ML estimates for known or invented materials (not simulated directly):

ML-r2SCAN+rVV10 with HSE06 band edges gives orthorhombic K2PtS2 (001) with a monoclinic MgV2O6 (001) overlayer a band offset VBM(MgV2O6) − VBM(K2PtS2) of -3.08 eV.
ML-r2SCAN+rVV10 predicts that cubic Li2Se (110) deposited on tetragonal TiAlN2 (110) [rock salt (100)], lattice match 3 (remark: this method failed a lab check) has a separation work of 0.66 J/m2.
ML-r2SCAN+rVV10 gives Sc6Cd2Ga2C3 (P-3m1) an estimated E_g of 0.00 eV.
an ML model of a dielectric-dependent hybrid + SOC predicts that a SrSn0.75Ge0.25O3/KTa0.5Sb0.5O3 heterostructure grown on LaAlO3(001) (remark: this method failed a lab check) has a band offset VBM(SrSn0.75Ge0.25O3) − VBM(KTa0.5Sb0.5O3) of 0.27 eV.
ML-DFT-r2SCAN gives the (001) face of tetragonal Ba6 Cu2 Pt1 (I41/amd) a WF of 2.53 eV.
ML-DFT (LDA) gives monoclinic Lu6 O21 Rh8 (C2/c) an estimated E_g of 0.80 eV.
ML-DFT-r2SCAN gives a Zr3Ru gate on HfSiO4, with 4.5 O/nm² at the interface (remark: a learned potential made the glass) an unrelaxed W_sep of 2.43 J/m2.
ML-DFT-r2SCAN gives the (001) face of tetragonal Al4 Ge1 Sr2 Zn3 (P-4m2) a WF of 2.82 eV.
ML-DFT-r2SCAN gives amorphous SiO2/HfO2 with an oxide layer of 75% Ti and 25% Na (remark: a learned potential made the glass; this method failed a lab check; the HfO2 is largely crystalline) a gate threshold voltage shift of -0.597 V.
ML-r2SCAN with hybrid band edges gives the LuPO4/4H-SiC heterojunction (remark: a learned potential made the glass; this method failed a lab check) a CBO (LuPO4 minus 4H-SiC) of 2.71 eV.
ML-DFT-r2SCAN predicts that Y2ZrSe5 (Pnma) has a m_h of 0.55 m_e.
ML-DFT-r2SCAN predicts that orthorhombic B3 Cr2 P2 Ta5 (Pmc21) has a formation enthalpy of -0.74 eV per atom.
an ML model of a dielectric-dependent hybrid + SOC gives a BiScO3/YScO3 heterostructure grown on PbSnO3(001) (remark: this method failed a lab check) a band offset VBM(BiScO3) − VBM(YScO3) of 0.71 eV.
ML-DFT-HSE06 predicts that CaIn2O4 (Pnma) has an estimated E_g of 3.58 eV.
ML-r2SCAN+rVV10 predicts that C8H15As9O2Ru (P21) has an electron effective mass m* of 2.37 m_e.
ML-r2SCAN+rVV10 with HSE06 band edges gives Pt3Sn(111) on BaF2(111) (fluorite structure) an n-type Schottky barrier height of 4.02 eV.